Estimated by a model fitted to DFT

{"compound": "monoclinic HfO2", "system": "complex of a Sc_Hf substitution and Te replacing an O atom", "method": "ML-predicted HSE06", "binding energy evaluated at the host's own trapped hole's level [eV]": 1.78}
{"compound": "diamond-cubic Ge", "space_group": "Fd-3m", "system": "nearest-neighbour configuration of F occupying one Ge site and the C-on-Ge substitution", "method": "ML-predicted HSE06", "binding energy of the pair in charge state -1 [eV]": 0.9}
{"compound": "2H-MoS2", "space_group": "P63/mmc", "system": "F on S's site next to interstitial Ni", "method": "surrogate HSE06", "defect-pair binding energy for F_S(0) + Ni_i(0) → F_S–Ni_i(0) [eV]": 0.49}
{"compound": "wurtzite AlN", "space_group": "P63mc", "system": "nearest-neighbour pair of Ge on the Al sublattice and the Ag_Al substitutional defect", "method": "ML-predicted HSE06", "neutral-state association energy [eV]": 4.72}